* CoPdF4 (space group I4/mcm): ML-r²SCAN frequency of the strongest IR mode 448 cm^-1
* Mo6Sn7Ta5K15 (space group R-3m): ML-r²SCAN minimum unscreened plasma energy over polarizations 0.62 eV
* Fm-3m Ni(111) on P-6m2 MoC(10-10): ML-r2SCAN+rVV10 work function of Ni minus that of MoC -0.41 eV
* Ba3Rh4Al4 (space group I-4): ML-r²SCAN 44 component of the elastic stiffness tensor in Voigt notation 25.2 GPa
* Na2AgPS4 (space group I-4): ML-r²SCAN electron effective mass along c 1.17 m_0
* ScCrO3 (space group R-3c), (01-12) surface: ML-r2SCAN+U filled surface-state level above Ev 0.438 eV
* InAgCa (space group P-62m): ML-r²SCAN −ε1/ε2 at 633 nm 0.79
* RhScS3O12 (space group Cm): ML-r²SCAN Poisson ratio 0.264